Surrogate-model predictions for possibly hypothetical materials (not simulated directly)

Crystal & Symmetry & Theory & Remark & Result \\
\hline
interface of InxAl1−xN (x = 0.1875) with MgxZn1−xO (x = 0.375) on a (0001) Mg0.3125Zn0.6875O substrate & - & ML-HSE06+SOC & this method failed a lab check & conduction band offset ΔE_c (positive if lower in In0.1875Al0.8125N) -0.20 eV \\
PdNbSi(102) slab & P4/nmm, #129 & ML-RPBE & - & RPBE adsorption energy of CO -1.43 eV \\